{"formula": "ThNb2", "sg": "R-3m", "xc": "ML-DFT-r2SCAN", "formation energy [eV/atom]": 0.11}
{"formula": "Zn4Se3S", "sg": "P-43m, no. 215", "xc": "ML-DFT-r2SCAN", "formation energy [eV/atom]": -0.88}
{"formula": "RbCuTe", "sg": "P2_13, no. 198", "xc": "ML-r²SCAN+rVV10", "formation energy [eV/atom]": -0.55}
{"formula": "Li8N3W2Sb5O30", "sg": "P1, no. 1", "xc": "ML-DFT-r2SCAN", "formation energy [eV/atom]": -1.61}